Calculated results with some random noise added

monoclinic hafnium zirconate (HfZrO4) (Pc, monoclinic), Si replacing Hf complexed with N replacing O (SiHf–NO), long-range-ordered alloy | approximate hybrid DFT (HSE06) | pairing energy for N_O (q = +3) + Si_Hf (q = 0) -> (N_O–Si_Hf) (q = +3) (energy released on pairing): 2.55 eV
4H-carborundum (P63mc, hexagonal), O replacing C complexed with B replacing C (OC–BC) | approximate hybrid DFT (HSE06) | pairing energy for Fermi level at the conduction band minimum (energy released on pairing): 0.6 eV